Machine-learning estimates, not calculations

Compound, Space group, System, Theory, Remark, Result
diamond cubic silicon, -, interstitial vanadium complexed with interstitial carbon, ML-predicted HSE06 hybrid DFT, shallow levels aren't counted, (+/0) thermodynamic transition level above the valence band edge 0.77 eV
alpha-alumina, R-3c, N_{i}–S_{O} center, ML-HSE06 hybrid DFT, shallow levels aren't counted, (5+/4+) thermodynamic transition level above the valence band edge 0.17 eV
antiferrodistortive strontium titanate, -, In_{Ti}–Ca_{Ti} center, surrogate HSE06 hybrid DFT, shallow levels aren't counted, (0/-) thermodynamic transition level above the valence band edge 0.48 eV
zinc-blende ZnSe, F-43m, Be on Zn's site next to a vacancy of Se, ML-HSE06 hybrid DFT, shallow levels aren't counted, (2+/0) thermodynamic transition level above the valence band edge 1.46 eV
wurtzite zinc oxide, P6_3mc, Si_{Zn}–Nb_{Zn} center, ML-HSE06 hybrid DFT, shallow levels aren't counted, (5+/4+) thermodynamic transition level above the valence band edge 0.95 eV
zincblende gallium antimonide, F-43m, Cl_{i}–Be_{Ga} center, ML-HSE06 hybrid DFT, shallow levels aren't counted, (-/2-) thermodynamic transition level above the valence band edge 0.67 eV
anatase titanium dioxide, -, Na_{Ti}–F_{O} center, ML-estimated HSE06 hybrid DFT, shallow levels aren't counted, (2+/+) thermodynamic transition level above the valence band edge 0.89 eV
zincblende gallium phosphide, -, Zn_{Ga}–C_{P} center, estimated HSE06 hybrid DFT, shallow levels aren't counted, (-/2-) thermodynamic transition level above the valence band edge 0.34 eV
2H-WS2, P63/mmc, Ga on W's site next to Ti on W's site, estimated HSE06 hybrid DFT, shallow levels aren't counted, (0/-) thermodynamic transition level above the valence band edge 0.15 eV
monoclinic zirconia, -, Mn_{Zr}–B_{Zr} center, estimated HSE06 hybrid DFT, shallow levels aren't counted, (3+/2+) thermodynamic transition level above the valence band edge 0.33 eV
MgO, Fm-3m, La on Mg's site next to interstitial Ni, ML-HSE06 hybrid DFT, shallow levels aren't counted, (+/0) thermodynamic transition level above the valence band edge 6.34 eV
4H-silicon carbide, -, N_{Si}–Cl_{Si} center, ML-HSE06 hybrid DFT, shallow levels aren't counted, (3+/2+) thermodynamic transition level above the valence band edge 0.65 eV
h-boron nitride, P6_3/mmc, Cu_{i}–Al_{B} center, surrogate HSE06 hybrid DFT, shallow levels aren't counted, (2+/+) thermodynamic transition level above the valence band edge 0.6 eV
monoclinic hafnium oxide, P2_1/c, O_{i}–V_{Hf} center, ML-HSE06 hybrid DFT, shallow levels aren't counted, (4-/6-) thermodynamic transition level above the valence band edge 3.42 eV
HZO (HfZrO4), Pc, "Sc_{Hf}–B_{Zr} center, compositionally ordered alloy", ML-estimated HSE06 hybrid DFT, shallow levels aren't counted, (2-/3-) thermodynamic transition level above the valence band edge 5.44 eV
α-quartz silica, P3_221, Li_{i}–V_{O} center, estimated HSE06 hybrid DFT, shallow levels aren't counted, (3+/+) thermodynamic transition level above the valence band edge 1.69 eV
wurtzite gallium nitride, P6_3mc, Ge_{Ga}–Cl_{N} center, ML-HSE06 hybrid DFT, shallow levels aren't counted, (3+/+) thermodynamic transition level above the valence band edge 2.09 eV
alpha-beryllium oxide, -, P_{O}–Li_{Be} center, ML-estimated HSE06 hybrid DFT, shallow levels aren't counted, (3+/2+) thermodynamic transition level above the valence band edge 1.07 eV
beta-gallium oxide, C2/m, Zn_{Ga}–Se_{O} center, ML-estimated HSE06 hybrid DFT, shallow levels aren't counted, (3+/+) thermodynamic transition level above the valence band edge 1.38 eV
cuprous oxide (Cu2O), Pn-3m, Sn_{Cu}–In_{Cu} center, estimated HSE06 hybrid DFT, shallow levels aren't counted, (0/-) thermodynamic transition level above the valence band edge 1.9 eV
cubic diamond (carbon), -, O_{i}–Pd_{C} center, surrogate HSE06 hybrid DFT, shallow levels aren't counted, (2+/+) thermodynamic transition level above the valence band edge 0.07 eV
wurtzite aluminum nitride, P6_3mc, Sn_{Al}–Mg_{Al} center, ML-HSE06 hybrid DFT, shallow levels aren't counted, (0/2-) thermodynamic transition level above the valence band edge 4.96 eV
diamond-cubic germanium, -, Zn_{Ge}–Al_{Ge} center, ML-HSE06 hybrid DFT, shallow levels aren't counted, (2-/3-) thermodynamic transition level above the valence band edge 0.52 eV
zinc-blende InP, F-43m, interstitial F next to interstitial Li, ML-HSE06 hybrid DFT, shallow levels aren't counted, (2+/0) thermodynamic transition level above the valence band edge 0.02 eV
CuAu-I ordered InGaAs2, -, "In_{i}–Cu_{i} center, compositionally ordered alloy", surrogate HSE06 hybrid DFT, shallow levels aren't counted, (2+/0) thermodynamic transition level above the valence band edge 0.59 eV
beta-silicon nitride, P6_3/m, Fe_{i}–Si_{N} center, ML-HSE06 hybrid DFT, shallow levels aren't counted, (0/-) thermodynamic transition level above the valence band edge 4.11 eV
bixbyite indium oxide, -, Cu_{i}–Ti_{In} center, ML-predicted HSE06 hybrid DFT, shallow levels aren't counted, (3+/2+) thermodynamic transition level above the valence band edge 1.08 eV
sinoite (disilicon dinitride oxide), -, V_{Si}–Be_{Si} center, ML-predicted HSE06 hybrid DFT, shallow levels aren't counted, (-/2-) thermodynamic transition level above the valence band edge 2.76 eV
cubic Y2O3, Ia-3, C on O's site next to a vacancy of Y, ML-predicted HSE06 hybrid DFT, shallow levels aren't counted, (-/3-) thermodynamic transition level above the valence band edge 4.48 eV
IGZO (InGaZnO4), P2/m, "interstitial vanadium complexed with tungsten substituting for gallium, compositionally ordered alloy", estimated HSE06 hybrid DFT, shallow levels aren't counted, (3+/2+) thermodynamic transition level above the valence band edge 2.01 eV
cubic Sc2O3, Ia-3, Cl on O's site next to Ga on Sc's site, surrogate HSE06 hybrid DFT, shallow levels aren't counted, (3+/+) thermodynamic transition level above the valence band edge 0.29 eV
cubic BAs, F-43m, S on As's site next to interstitial Mn, surrogate HSE06 hybrid DFT, shallow levels aren't counted, (2+/+) thermodynamic transition level above the valence band edge 0.49 eV